Rough figures, taken from calculations and perturbed at random

formula  symmetry  system  method  remark  result
zinc-blende CdTe  F-43m  Ga on Cd's site next to In on Cd's site  approximate HSE06  -  pair binding energy for Ga(Cd) (q = +1) + In(Cd) (q = +1) → (Ga(Cd)-In(Cd)) (q = +2) (positive if bound) -0.63 eV
Al2O3  R-3c  C migration by the interstitial mechanism, corundum, charge +4  approximate r2SCAN  r2SCAN's barrier changed by +0.65 eV from the smaller supercell to the larger, so it may not be converged in the cell's size  barrier to long-range migration in three dimensions 3.56 eV
germanium (Ge)  -  substitutional carbon adjacent to substitutional sulfur  approximate HSE06  -  (0/+) donor level above the valence band -0.38 eV
silicon (Si)  -  substitutional aluminum adjacent to substitutional indium  approximate HSE06  -  pair binding energy for Al(Si) (q = -1) + In(Si) (q = 0) → (Al(Si)-In(Si)) (q = -1) (positive if bound) 0.24 eV
indium phosphide (InP)  -  oxygen-for-phosphorus substitution adjacent to a silicon-for-indium substitution  approximate HSE06  -  pair binding energy for O(P) (q = +1) + Si(In) (q = +1) → (O(P)-Si(In)) (q = +2) (positive if bound) 0.61 eV
4H-silicon carbide  -  titanium-for-silicon substitution adjacent to a fluorine interstitial  approximate HSE06  -  pair binding energy for Fermi level in the middle of the gap (positive if bound) 0.7 eV
monoclinic hafnium oxide  P2_1/c, #14  indium-for-hafnium substitution adjacent to a silicon-for-hafnium substitution  approximate HSE06  some electrons of In_Hf–Si_Hf(-2) may be the host's own  (2−/−) double acceptor level above the valence band 4.99 eV
aluminum nitride (AlN)  -  beryllium-for-aluminum substitution adjacent to an yttrium-for-aluminum substitution  approximate HSE06  the host may rearrange around Be_Al–Y_Al(+1)  (0/+) donor level above the valence band 0.54 eV